{"compound": "Re(0001) on MoB2(01−12) (rhombohedral MoB2 structure)", "method": "ML-r2SCAN+rVV10", "remark": "this method failed a lab check", "work of separation [J/m²]": 4.3}
{"compound": "Sc2Si2O7(110) (thortveitite type)/Cd(0001) interface", "method": "ML-r2SCAN+rVV10", "remark": "this method failed a lab check", "work of separation [J/m²]": 0.4}
{"compound": "Si-terminated La2SiO5(010) (X1 oxyorthosilicate type)/CuZn(110) interface", "method": "ML-r2SCAN+rVV10", "remark": "this method failed a lab check", "work of separation [J/m²]": 0.8}
{"compound": "CuZn(110) on Al-ended Ta2AlC(0001) (211 MAX structure)", "method": "ML-r2SCAN+rVV10", "remark": "this method failed a lab check", "work of separation [J/m²]": 3.1}
{"compound": "PbF2(110) (fluorite type)/CuAu(101) interface", "method": "ML-r2SCAN+rVV10", "remark": "this method failed a lab check", "work of separation [J/m²]": 0.5}
{"compound": "TiSi2(010) (C49 structure)/TiN(001) interface", "method": "ML-r2SCAN+rVV10", "remark": "this method failed a lab check", "work of separation [J/m²]": 1.7}
{"compound": "MoB(112) (α-MoB type)/Tl(0001) interface", "method": "ML-r2SCAN+rVV10", "remark": "this method failed a lab check", "work of separation [J/m²]": 1.6}
{"compound": "Ir(001) on BeAl2O4(100) (olivine structure)", "method": "ML-r2SCAN+rVV10", "remark": "this method failed a lab check", "work of separation [J/m²]": 2.0}
{"compound": "NiAl(110) on ZrN(110) (rock salt structure)", "method": "ML-r2SCAN+rVV10", "remark": "this method failed a lab check", "work of separation [J/m²]": 2.9}
{"compound": "CaWO4(112) (scheelite type)/Pb(001) interface", "method": "ML-r2SCAN+rVV10", "remark": "this method failed a lab check", "work of separation [J/m²]": 0.3}
{"compound": "MgAl2O4(001) (spinel type)/Ag(001) interface", "method": "ML-r2SCAN+rVV10", "remark": "this method failed a lab check", "work of separation [J/m²]": 0.7}
{"compound": "CaO(110) (rock salt type)/TiN(001) interface", "method": "ML-r2SCAN+rVV10", "remark": "this method failed a lab check", "work of separation [J/m²]": 1.3}
{"compound": "YF3(010) (β-YF3 type)/Cu3Au(111) interface", "method": "ML-r2SCAN+rVV10", "remark": "this method failed a lab check", "work of separation [J/m²]": 0.4}
{"compound": "Ni(111) on Nb2O5(111) (B-type pentoxide structure)", "method": "ML-r2SCAN+rVV10", "remark": "this method failed a lab check", "work of separation [J/m²]": 1.3}
{"compound": "Al-terminated Ta2AlC(0001) (211 MAX type)/NiAl(110) interface", "method": "ML-r2SCAN+rVV10", "remark": "this method failed a lab check", "work of separation [J/m²]": 3.2}
{"compound": "Ag(111) on Sc-ended ScB2(11−21) (aluminium diboride structure)", "method": "ML-r2SCAN+rVV10", "remark": "this method failed a lab check", "work of separation [J/m²]": 1.9}
{"compound": "Ce(001) on Ta2C(01−12) (anti-CdI2 structure)", "method": "ML-r2SCAN+rVV10", "remark": "this method failed a lab check", "work of separation [J/m²]": 3.3}
{"compound": "ZrC(110) (rock salt type)/Ni(001) interface", "method": "ML-r2SCAN+rVV10", "remark": "this method failed a lab check", "work of separation [J/m²]": 4.5}
{"compound": "WSi-terminated W5Si3(110) (W5Si3 type)/Cr(110) interface", "method": "ML-r2SCAN+rVV10", "remark": "this method failed a lab check", "work of separation [J/m²]": 4.5}
{"compound": "W2C(111) (ζ-Fe2N type)/Ni(111) interface", "method": "ML-r2SCAN+rVV10", "remark": "this method failed a lab check", "work of separation [J/m²]": 4.0}
{"compound": "PbF2(110) (fluorite type)/Al(111) interface", "method": "ML-r2SCAN+rVV10", "remark": "this method failed a lab check", "work of separation [J/m²]": 0.7}
{"compound": "TiAl-terminated Ti3AlN(001) (antiperovskite type)/CuZn(110) interface", "method": "ML-r2SCAN+rVV10", "remark": "this method failed a lab check", "work of separation [J/m²]": 2.9}
{"compound": "NiGe(011) (MnP type)/Ru(0001) interface", "method": "ML-r2SCAN+rVV10", "remark": "this method failed a lab check", "work of separation [J/m²]": 3.3}
{"compound": "WO3(001) (monoclinic tungsten trioxide type)/Pt(111) interface", "method": "ML-r2SCAN+rVV10", "remark": "this method failed a lab check", "work of separation [J/m²]": 0.6}
{"compound": "BaO(110) (rock salt type)/Au(001) interface", "method": "ML-r2SCAN+rVV10", "remark": "this method failed a lab check", "work of separation [J/m²]": 1.1}
{"compound": "SnO2(101) (rutile type)/CuZn(110) interface", "method": "ML-r2SCAN+rVV10", "remark": "this method failed a lab check", "work of separation [J/m²]": 1.7}
{"compound": "SnO(001) (litharge type)/Ga(010) interface", "method": "ML-r2SCAN+rVV10", "remark": "this method failed a lab check", "work of separation [J/m²]": 0.8}
{"compound": "Sc(0001) on TiSi2(010) (C54 structure)", "method": "ML-r2SCAN+rVV10", "remark": "this method failed a lab check", "work of separation [J/m²]": 3.5}
{"compound": "B-terminated ReB2(0001) (rhenium diboride type)/Ni(001) interface", "method": "ML-r2SCAN+rVV10", "remark": "this method failed a lab check", "work of separation [J/m²]": 4.1}
{"compound": "VSi-terminated V3Si(001) (A15 type)/Cu3Au(111) interface", "method": "ML-r2SCAN+rVV10", "remark": "this method failed a lab check", "work of separation [J/m²]": 3.4}
{"compound": "NbN(110) (rock salt type)/Pb(001) interface", "method": "ML-r2SCAN+rVV10", "remark": "this method failed a lab check", "work of separation [J/m²]": 1.6}
{"compound": "Cu(001) on GaPO4(01−12) (berlinite structure)", "method": "ML-r2SCAN+rVV10", "remark": "this method failed a lab check", "work of separation [J/m²]": 1.0}